Properties predicted by machine learning for known or invented materials:

Within ML-r2SCAN+U+rVV10 and HSE06, VTaB<sub>2</sub>Se<sub>2</sub>S<sub>4</sub> (Cm) is found to have a largest thickness coupling k2 of 0.74 %.
Within ML-r2SCAN+U and HSE06, CoMnSrO<sub>6</sub> (P312) is found to have a largest thickness coupling k2 of 0.17 %.
Within ML-r2SCAN+rVV10 and r2SCAN, CdLiPSe<sub>4</sub> (I-4) is found to have a largest thickness coupling k2 of 0.65 %.
Within ML-r2SCAN meta-GGA, AlGaSiO<sub>4</sub> (R3c) is found to have a largest thickness coupling k2 of 4.28 %.
Y<sub>4</sub>Sr<sub>3</sub>O<sub>9</sub> (R3) was studied in ML-r2SCAN and HSE06, where its largest thickness coupling k2 equals 1.29 %.
Ag<sub>2</sub>La<sub>2</sub>O<sub>2</sub>TeSe (P4mm) was studied in ML-r2SCAN meta-GGA, where its largest thickness coupling k2 equals 0.21 %.
Within ML-r2SCAN+rVV10 and r2SCAN, PbSr<sub>4</sub>S<sub>5</sub> (I4) is found to have a largest thickness coupling k2 of 0.34 %.
ZnMg3Se4 (P-43m) was studied in ML-r2SCAN meta-GGA, where its largest thickness coupling k2 equals 0.87 %.
Within ML-r2SCAN+rVV10 and r2SCAN, Ag<sub>2</sub>Sr<sub>2</sub>AsP (P-6m2) is found to have a largest thickness coupling k2 of 0.09 %.
Within ML-r2SCAN and HSE06, Sc<sub>2</sub>AuO<sub>4</sub> (P1) is found to have a largest thickness coupling k2 of 3.80 %.
HgMg3Se4 (P-43m) was studied in ML-r2SCAN meta-GGA, where its largest thickness coupling k2 equals 1.37 %.
Within ML-r2SCAN meta-GGA, BaAgAsO<sub>4</sub> (I-4) is found to have a largest thickness coupling k2 of 1.08 %.
Al<sub>7</sub>YK<sub>8</sub>Se<sub>2</sub>O<sub>22</sub> (C2) was studied in ML-r2SCAN meta-GGA, where its largest thickness coupling k2 equals 1.01 %.
NiCdMg<sub>3</sub>Ca<sub>2</sub>S<sub>7</sub> (R3m) was studied in ML-r2SCAN+rVV10 and r2SCAN, where its largest thickness coupling k2 equals 2.17 %.
HfCdSr<sub>2</sub>S<sub>5</sub> (Cmc2<sub>1</sub>) was studied in ML-r2SCAN meta-GGA, where its largest thickness coupling k2 equals 7.09 %.
FeZnS<sub>2</sub> (Pmn2<sub>1</sub>) was studied in ML-r2SCAN meta-GGA, where its largest thickness coupling k2 equals 0.13 %.
Within ML-r2SCAN+rVV10 and r2SCAN, Al<sub>2</sub>SeS<sub>2</sub> (I4<sub>1</sub>md) is found to have a largest thickness coupling k2 of 0.71 %.
TaMg<sub>2</sub>SbO<sub>6</sub> (P1) was studied in ML-r2SCAN+U and HSE06, where its largest thickness coupling k2 equals 5.71 %.
Within ML-r2SCAN meta-GGA, GaLu<sub>2</sub>Nb<sub>3</sub>O<sub>12</sub> (C2) is found to have a largest thickness coupling k2 of 1.94 %.
Within ML-r2SCAN meta-GGA, TiCd<sub>2</sub>O<sub>4</sub> (P4<sub>3</sub>22) is found to have a largest thickness coupling k2 of 0.02 %.
Within ML-r2SCAN+U and HSE06, Be<sub>3</sub>Mn<sub>4</sub>Ge<sub>3</sub>O<sub>12</sub>W (P-43n) is found to have a largest thickness coupling k2 of 0.30 %.
Within ML-r2SCAN meta-GGA, Ga<sub>3</sub>Y<sub>3</sub>Sb<sub>4</sub> (I-43d) is found to have a largest thickness coupling k2 of 1.67 %.
Within ML-r2SCAN+U and HSE06, thulium gallium tungsten oxide (Tm3GaW4O16) (C2221) is found to have a largest thickness coupling k2 of 0.12 %.
Y<sub>3</sub>WO<sub>9</sub>B (P6<sub>3</sub>) was studied in ML-r2SCAN meta-GGA, where its largest thickness coupling k2 equals 2.28 %.
ZnAlSbTe (R3m) was studied in ML-r2SCAN+rVV10 and r2SCAN, where its largest thickness coupling k2 equals 0.14 %.
Within ML-r2SCAN and PBEsol+U, SnPr<sub>2</sub>Si<sub>2</sub>S<sub>8</sub> (Cc) is found to have a largest thickness coupling k2 of 7.49 %.
Within ML-r2SCAN+U and HSE06, V<sub>2</sub>Ti<sub>2</sub>BeMgO<sub>8</sub> (C222<sub>1</sub>) is found to have a largest thickness coupling k2 of 0.05 %.
InMg<sub>2</sub>AgSe<sub>4</sub> (I-42m) was studied in ML-r2SCAN+rVV10 and r2SCAN, where its largest thickness coupling k2 equals 1.13 %.
WRb<sub>2</sub>O<sub>2</sub>F<sub>4</sub> (P-6c2) was studied in ML-r2SCAN meta-GGA, where its largest thickness coupling k2 equals 1.75 %.
VSrK<sub>2</sub>B<sub>5</sub>O<sub>12</sub> (P2<sub>1</sub>) was studied in ML-r2SCAN meta-GGA, where its largest thickness coupling k2 equals 1.48 %.
Within ML-r2SCAN meta-GGA, NbSrAsO<sub>6</sub> (P312) is found to have a largest thickness coupling k2 of 0.12 %.
Zn<sub>2</sub>CdSe<sub>3</sub> (Cc) was studied in ML-r2SCAN+rVV10 and r2SCAN, where its largest thickness coupling k2 equals 0.14 %.